Predictions of a model fitted to DFT for known or invented materials (not simulated directly):

BaRbAsS$_{4}$ (space group P2$_{1}$/m) was studied in ML-r2SCAN+rVV10 shifted to the HSE06 gap, where its long-wavelength birefringence equals 0.052.
Sr2PbAlF9 (space group #2) was studied in ML-r2SCAN shifted to the HSE06 gap+SOC, where its long-wavelength birefringence equals 0.0140.
Within ML-r2SCAN+rVV10 shifted to the HSE06 gap, NaRb$_{4}$Br$_{5}$ (space group I4) is found to have a long-wavelength birefringence of 0.0015.
Within ML-r2SCAN shifted to the HSE06 gap, Rb3Cd(AsO4)2 (space group C2/m) is found to have a long-wavelength birefringence of 0.32.
Ra$_{2}$TeO$_{5}$ (space group C2/c) was studied in ML-r2SCAN shifted to the HSE06 gap, where its long-wavelength birefringence equals 0.0254.
Within ML-r2SCAN shifted to the HSE06 gap, PbZnKFr (space group Amm2) is found to have a long-wavelength birefringence of 0.74.
Within ML-r2SCAN shifted to the HSE06 gap, AgZnTeF$_{8}$ (space group P2$_{1}$/c) is found to have a long-wavelength birefringence of 0.31.
GaSnNaN$_{2}$ (space group P2$_{1}$/c) was studied in ML-r2SCAN shifted to the HSE06 gap, where its long-wavelength birefringence equals 0.188.